Compound; Theory; Remark; Threshold voltage shift [V]
amorphous SiO2/HfO2 with an oxide layer of 75% Al and 25% Ge; ML-r²SCAN; "a learned potential made the glass; this method failed a lab check; the HfO2 is largely crystalline"; 0.176
amorphous SiO2/HfO2 with an oxide layer of 50% Ce and 50% Nd; ML-r²SCAN; "a learned potential made the glass; this method failed a lab check; the HfO2 is largely crystalline"; -0.512
a-SiO2/(Zr,Ac)Ox/a-HfO2 (Zr:Ac = 75:25 in the interlayer); ML-r²SCAN; "a learned potential made the glass; this method failed a lab check; the HfO2 is largely crystalline"; -0.268
a-SiO2/(Cs,C)Ox/a-HfO2 (Cs:C = 75:25 in the interlayer); ML-r²SCAN; "a learned potential made the glass; this method failed a lab check; the HfO2 is largely crystalline"; -1.973
a-SiO2/(Ac,Mo)Ox/a-HfO2 (Ac:Mo = 75:25 in the interlayer); ML-r²SCAN; "a learned potential made the glass; this method failed a lab check; the HfO2 is largely crystalline"; -0.528
a-SiO2/(Ho,In)Ox/a-HfO2 (Ho:In = 75:25 in the interlayer); ML-r²SCAN; "a learned potential made the glass; this method failed a lab check; the HfO2 is largely crystalline"; -0.281
amorphous SiO2/HfO2 with an oxide layer of 75% Ga and 25% Bi; ML-r²SCAN; "a learned potential made the glass; this method failed a lab check; the HfO2 is largely crystalline"; -0.164
a-SiO2/(Sn,V)Ox/a-HfO2 (Sn:V = 50:50 in the interlayer); ML-r²SCAN; "a learned potential made the glass; this method failed a lab check; the HfO2 is largely crystalline"; -0.144
amorphous SiO2/HfO2 with an oxide layer of 75% Tb and 25% P; ML-r²SCAN; "a learned potential made the glass; this method failed a lab check; the HfO2 is largely crystalline"; -0.359
a-SiO2/(Mo,V)Ox/a-HfO2 (Mo:V = 50:50 in the interlayer); ML-r²SCAN; "a learned potential made the glass; this method failed a lab check; the HfO2 is largely crystalline"; -0.246
amorphous SiO2/HfO2 interface with 3.6×10¹⁴ gadolinium atoms per cm² added as an oxide layer; ML-r²SCAN; "a learned potential made the glass; this method failed a lab check; the HfO2 is largely crystalline"; -0.446
amorphous SiO2/HfO2 with an oxide layer of 75% Ce and 25% Ge; ML-r²SCAN; "a learned potential made the glass; this method failed a lab check; the HfO2 is largely crystalline"; -0.467
a-SiO2/(Al,Pr)Ox/a-HfO2 (Al:Pr = 75:25 in the interlayer); ML-r²SCAN; "a learned potential made the glass; this method failed a lab check; the HfO2 is largely crystalline"; -0.139
a-SiO2/(Sc,Y)Ox/a-HfO2 (Sc:Y = 50:50 in the interlayer); ML-r²SCAN; "a learned potential made the glass; this method failed a lab check; the HfO2 is largely crystalline"; -0.261
a-SiO2/(Lu,Ca)Ox/a-HfO2 (Lu:Ca = 50:50 in the interlayer); ML-r²SCAN; "a learned potential made the glass; this method failed a lab check; the HfO2 is largely crystalline"; -0.595
a-SiO2/(Nd,Al)Ox/a-HfO2 (Nd:Al = 75:25 in the interlayer); ML-r²SCAN; "a learned potential made the glass; this method failed a lab check; the HfO2 is largely crystalline"; -0.455
a-SiO2/(C,Nd)Ox/a-HfO2 (C:Nd = 50:50 in the interlayer); ML-r²SCAN; "a learned potential made the glass; this method failed a lab check; the HfO2 is largely crystalline"; -0.540
a-SiO2/(Mg,Eu)Ox/a-HfO2 (Mg:Eu = 75:25 in the interlayer); ML-r²SCAN; "a learned potential made the glass; this method failed a lab check; the HfO2 is largely crystalline"; -0.367
amorphous SiO2/HfO2 with an oxide layer of 75% Tb and 25% Ta; ML-r²SCAN; "a learned potential made the glass; this method failed a lab check; the HfO2 is largely crystalline"; -0.288
a-SiO2/(Gd,V)Ox/a-HfO2 (Gd:V = 50:50 in the interlayer); ML-r²SCAN; "a learned potential made the glass; this method failed a lab check; the HfO2 is largely crystalline"; -0.259
a-SiO2/(P,In)Ox/a-HfO2 (P:In = 75:25 in the interlayer); ML-r²SCAN; "a learned potential made the glass; this method failed a lab check; the HfO2 is largely crystalline"; -0.386
amorphous SiO2–HfO2 dielectric stack whose Ca–Zr–O interlayer contains 10.9×10¹⁴ cations per square centimetre (50% Ca and 50% Zr); ML-r²SCAN; "a learned potential made the glass; this method failed a lab check; the HfO2 is largely crystalline"; -0.494
a-SiO2/(Ge,Ba)Ox/a-HfO2 (Ge:Ba = 75:25 in the interlayer); ML-r²SCAN; "a learned potential made the glass; this method failed a lab check; the HfO2 is largely crystalline"; -0.517
a-SiO2/(Mo,B)Ox/a-HfO2 (Mo:B = 75:25 in the interlayer); ML-r²SCAN; "a learned potential made the glass; this method failed a lab check; the HfO2 is largely crystalline"; -0.229
a-SiO2/(Dy,Hg)Ox/a-HfO2 (Dy:Hg = 75:25 in the interlayer); ML-r²SCAN; "a learned potential made the glass; this method failed a lab check; the HfO2 is largely crystalline"; -0.661
a-SiO2/(Al,Li)Ox/a-HfO2 (Al:Li = 75:25 in the interlayer); ML-r²SCAN; "a learned potential made the glass; this method failed a lab check; the HfO2 is largely crystalline"; -0.293
amorphous SiO2/HfO2 with an oxide layer of 75% Bi and 25% Ge; ML-r²SCAN; "a learned potential made the glass; this method failed a lab check; the HfO2 is largely crystalline"; -0.615
a-SiO2/(Gd,Pr)Ox/a-HfO2 (Gd:Pr = 75:25 in the interlayer); ML-r²SCAN; "a learned potential made the glass; this method failed a lab check; the HfO2 is largely crystalline"; -0.496
a-SiO2/(Nd,Mg)Ox/a-HfO2 (Nd:Mg = 75:25 in the interlayer); ML-r²SCAN; "a learned potential made the glass; this method failed a lab check; the HfO2 is largely crystalline"; -0.543
amorphous SiO2/HfO2 with a dipole layer of B oxide; ML-r²SCAN; "a learned potential made the glass; this method failed a lab check; the HfO2 is largely crystalline"; -0.140
a-SiO2/(La,Tl)Ox/a-HfO2 (La:Tl = 50:50 in the interlayer); ML-r²SCAN; "a learned potential made the glass; this method failed a lab check; the HfO2 is largely crystalline"; -0.916
amorphous SiO2–HfO2 dielectric stack whose Ga–Sr–O interlayer contains 10.9×10¹⁴ cations per square centimetre (50% Ga and 50% Sr); ML-r²SCAN; "a learned potential made the glass; this method failed a lab check; the HfO2 is largely crystalline"; -0.619